ML-RPBE gives the (1-20) surface plane of Tc2VSe4 [P1] a DFT-RPBE adsorption energy E_ads of H of 0.13 eV.